At the ML-PBEsol level, SrHf2As2 (I4/mmm) shows a resistivity ρ at 300 K of 45.3 μΩ cm.